Properties predicted by machine learning for real and hypothetical materials (not first-principles results):

With ML-r²SCAN+rVV10, we obtain for amorphous Ti46La41Si13 oxide (remark: a learned potential made the glass) a formation energy per atom of -3.51 eV atom⁻¹.
Calculations on iron-arsenic-carbon glass (77 at.% Fe, 17 at.% As and 6 at.% C) with ML-DFT-r2SCAN (remark: a learned potential made the glass) yield a formation energy per atom of 0.07 eV atom⁻¹.
With ML-DFT-r2SCAN, we obtain for cobalt-tantalum-phosphorus glass (65 at.% Co, 25 at.% Ta and 10 at.% P) (remark: a learned potential made the glass) a formation energy per atom of -0.11 eV atom⁻¹.
Calculations on Hf29.7Al6.2Zr2.7O36.2N25.2 glass with ML-r²SCAN+rVV10 (remark: a learned potential made the glass) yield a formation energy per atom of -2.80 eV atom⁻¹.
With ML-r²SCAN+rVV10, we obtain for amorphous Ti79Zr21 oxide (remark: a learned potential made the glass) a formation energy per atom of -3.38 eV atom⁻¹.
With ML-r²SCAN+rVV10, we obtain for Hf19.8Al16.2O64 glass (remark: a learned potential made the glass) a formation energy per atom of -3.53 eV atom⁻¹.
Calculations on Si16Hf12.3Sn5O66.7 glass with ML-r²SCAN+rVV10 (remark: a learned potential made the glass) yield a formation energy per atom of -3.00 eV atom⁻¹.
With ML-r²SCAN+rVV10, we obtain for germanium-arsenic-tellurium glass (38 at.% Ge, 20 at.% As and 42 at.% Te) (remark: a learned potential made the glass) a formation energy per atom of 0.08 eV atom⁻¹.
Calculations on amorphous Zn38S31W31 oxide with ML-r²SCAN+rVV10 (remark: a learned potential made the glass) yield a formation energy per atom of -2.01 eV atom⁻¹.
With ML-r²SCAN+rVV10, we obtain for Al23.8P8.3Ba5.7O62.2 glass (remark: a learned potential made the glass) a formation energy per atom of -3.10 eV atom⁻¹.
Calculations on amorphous Cu59Bi26La15 oxide with ML-r²SCAN+rVV10 (remark: a learned potential made the glass) yield a formation energy per atom of -1.56 eV atom⁻¹.
Calculations on Hf17.3Sn12.7Ti3.3O66.7 glass with ML-r²SCAN+rVV10 (remark: a learned potential made the glass) yield a formation energy per atom of -2.94 eV atom⁻¹.